Estimates, from a fitted model

ML-estimated fundamental gap [eV]
KNb3(SO6)2 | 3.4
KAlSiS4 | 4.3
Mn15B8N25 | 1.8
LiAlS2 | 4.8
Rb2Cu3(SO3)4 | 2.9
Li3Na3Fe2H0.6F11.4 | 3.5
CePbIO2 (I4/mmm) | 2.4
Sr2Ca0.1Mg0.9Si2O7 | 7.1